Surrogate-model predictions

Li(100)/ScB2(10-11) was studied in ML-estimated r2SCAN+rVV10, where its work of separation equals 1.86 J/m².
Rh(111)/Ta3AlC2(0001) was studied in ML-estimated r2SCAN+rVV10, where its work of separation equals 6.19 J/m².
Within ML-estimated r2SCAN+rVV10, PdGa(110)/trigonal GeO2(10-11) (remark: this method failed a lab check: work of separation) is found to have a work of separation of 1.75 J/m².
Within ML-estimated r2SCAN+rVV10, Nb2AlC(0001)/MgI2(0001) (remark: this method failed a lab check: work of separation) is found to have a work of separation of 0.42 J/m².
Within ML-estimated r2SCAN+rVV10, Fm-3m Pt(110) on Fd-3m MgAl2O4(100) (remark: this method failed a lab check: work of separation) is found to have a work of separation of 1.74 J/m².
BaSiN2(010)/SrNb2O6(010) was studied in ML-estimated r2SCAN+rVV10, where its work of separation equals 0.59 J/m².
Within ML-estimated r2SCAN+rVV10, Pm-3m NbIr3(100) on Cmcm Nb2B3(111) is found to have a work of separation of 4.6 J/m².
Pm-3m HfRu(100) on Pmmn Cu3Al(001) was studied in ML-estimated r2SCAN+rVV10, where its work of separation equals 3.92 J/m².
the IrO2(110) (rutile type)–Tl(0001) interface was studied in ML-estimated r2SCAN+rVV10 (remark: this method has passed no lab check, and failed one on pairs that react), where its work of separation equals 1.71 J/m².
Within ML-estimated r2SCAN+rVV10, the ZrSi2(001) (C49 type)–Os(0001) interface (remark: this method has passed no lab check, and failed one on pairs that react) is found to have a work of separation of 4.07 J/m².
Ni3N(0001)/Li2S(110) was studied in ML-estimated r2SCAN+rVV10 (remark: this method failed a lab check: work of separation), where its work of separation equals 1.41 J/m².
MoN(10-10)/orthorhombic SrZrO3(001) was studied in ML-estimated r2SCAN+rVV10 (remark: this method failed a lab check: work of separation), where its work of separation equals 2.13 J/m².